ScIn2Ag3Sn3 in Cm / ML-r2SCAN / formation energy per atom: -0.11 eV per atom
Ni3V3Er3LaS12 in R3m / ML-r2SCAN / formation energy per atom: -1.56 eV per atom
Bi3InZr5 in P6_3/mcm / ML-r2SCAN / shear modulus of elasticity: 57 GPa
Cmcm SrSn(010) on P-4m2 HgCdTe2(001) [zincblende (100)], fit 2 / ML-r2SCAN+rVV10 (remark: this method failed a lab check) / ideal work of separation: 0.89 J/m2